Properties predicted by machine learning (not calculations)

When amorphous niobium-tellurium-selenium (18 at.% Nb, 62 at.% Te and 20 at.% Se) is calculated with ML-r²SCAN (remark: a learned potential made the glass), the ε(0) is 25.9.

We ran ML-r2SCAN+rVV10 with HSE06 band edges on the Li₃PO₄(110)–Sb(0001) interface and found that its n-type barrier height is 5.33 eV.

We ran an ML model of a dielectric-dependent hybrid+SOC on the interface of KTa₀.₇₅Nb₀.₂₅O₃ with YInO₃, coherently strained to (001)-oriented LaAl₀.₅Sc₀.₅O₃ (remark: this method failed a lab check) and found that its E_c(YInO₃) - E_c(KTa₀.₇₅Nb₀.₂₅O₃) is 1.61 eV.

We ran ML-r²SCAN on Mg₃InSb₅Se₆S₆ (112̄0) (R3m, rhombohedral) (from the bulk band edges) and found that its ionization potential (IP) is 5.36 eV.

We ran ML-r²SCAN on Tl₂AgCdF₆ (P1, triclinic) and found that its estimated band gap is 0.88 eV.

We ran ML-r2SCAN+rVV10 with HSE06 band edges on AlInAs₂(100) (P4̄m2) [zincblende (110)] on a FeP₂(010) (Pnnm) substrate and found that its E_v(AlInAs₂) - E_v(FeP₂) is 0.46 eV.

When MgO₂H₂(0001) (P3̄m1) with a Cu₂SnTe₃(121) (Imm2) overlayer is calculated with ML-r2SCAN+rVV10 (remark: this method failed a lab check), the interfacial work of separation is 0.20 J m-2.

When Cs₄AsBr (C2/c, monoclinic) is calculated with ML-r2SCAN+rVV10, the hole mass is 3.6 m₀.

We ran an ML model of the study of a defect (r2SCAN, against HSE06's band edges, with one trapped carrier's self-interaction removed) on Cl at an interstitial site (Clᵢ) in Al₅C₃N (P6₃/mmc, hexagonal) (remark: further charges may be stable) and found that its defect formation energy at mid-gap under the most favorable growth conditions is 7.03 eV.

We ran ML-r2SCAN+rVV10 on Cs₆Hg₃Sb₂Br₁₃ (Fm3̄m, cubic) and found that its plasma energy ħω_p is 1.58 eV.

When the YAlO₃(010)–W(110) interface is calculated with ML-r2SCAN+rVV10 (remark: this method failed a lab check), the interfacial work of separation is 2.57 J m-2.

When Ag₃PS₄(010) (Pmn2₁) with a KDyS₂(0001) (R3̄m) overlayer is calculated with ML-r2SCAN+rVV10 (remark: this method failed a lab check), the interfacial work of separation is 0.26 J m-2.